Machine-learning estimates for possibly hypothetical materials (not simulated directly)

Q: What does ML-HSE06 + spin-orbit coupling give for the InGaAs (87.5% In)–Al0.5Ga0.5As0.125Sb0.875 heterointerface, pseudomorphic on AlSb(001) (remark: this method failed a lab check)?
A: The VBO (first layer − the second layer) is -0.25 eV.

Q: What does ML-HSE give for Li3PrS3 (space group R-3) (remark: 4f levels left out)?
A: The estimated energy band gap is 3.70 eV.